AgZnAlO3 (R3m)
functional: ML-r2SCAN
predicted E_g: 1.35 eV

Ba6Ru2ON6 (Amm2)
functional: ML-r2SCAN
predicted E_g: 0.00 eV